ML-r2SCAN+rVV10 predicts that amorphous Zn73Mg15Al12 oxide (remark: a learned potential made the glass) has a Young's modulus of 96 GPa.